Approximate values: calculated results with some random noise added.

Estimated valence band offset of CaPtF6 with respect to Ga2AsP for rhombohedral CaPtF6(01-12) on a tetragonal Ga2AsP(100) [zincblende (110)] substrate (approximate r2SCAN+rVV10 with HSE06 band edges): -3.84 eV.
At the approximate r2SCAN+rVV10 with HSE06 band edges level, the valence band offset of Si with respect to InPO4 for cubic Si(100) on an orthorhombic InPO4(011) substrate is 3.02 eV.
We consider Cm AlGa3N4(010) [wurtzite (11-20)] on I4/mcm TlSe(110), for which the approximate r2SCAN+rVV10 with HSE06 band edges valence band offset of AlGa3N4 with respect to TlSe is -1.65 eV.
The approximate r2SCAN+rVV10 with HSE06 band edges prediction for the valence band offset of GeTe with respect to AlP of Fm-3m GeTe(100) on F-43m AlP(110) is 1.4 eV.
For I-42m Cu2HgGeS4(001) on R-3c LaAlO3(01-12), approximate r2SCAN+rVV10 with HSE06 band edges gives the valence band offset of Cu2HgGeS4 with respect to LaAlO3 as about 1.65 eV.
Property: valence band offset of CaF2 with respect to Ca3AsN; system: Fm-3m CaF2(110) on Pnma Ca3AsN(100); approximate r2SCAN+rVV10 with HSE06 band edges value: -6.22 eV.
